Estimated by a model fitted to DFT

Calculations on Sr migration by the interstitial mechanism in SiC (P63mc) (4H, charge +2) with ML-estimated DFT-r2SCAN yield a migration barrier of 2.3 eV.